compound, functional, remark, tensile modulus [GPa]
a-Zr0.71Si0.15In0.14O1.93, ML-r2SCAN+rVV10, a learned potential made the glass, 124